ML estimates for real and hypothetical materials (not simulated directly)

When the (10-11) surface of yttrium holmium gallium oxide YHo2GaO6 in No. 148 (from the bulk band edges) is calculated with ML-HSE06 (remark: 4f levels left out), the E_vac − E_VBM is 6.06 eV.
When the (100) surface of cadmium thioindate in No. 82 (from the bulk band edges) is calculated with ML-HSE06, the E_vac − E_VBM is 7.66 eV.
We ran ML-HSE06 on the (201) surface of CsRbGeSe2S in C2/m (from the bulk band edges) and found that its E_vac − E_VBM is 5.04 eV.
We ran ML-r2SCAN on the (101) surface of FeGeO3(OH) in No. 6 (from the bulk band edges) and found that its E_vac − E_VBM is 7.47 eV.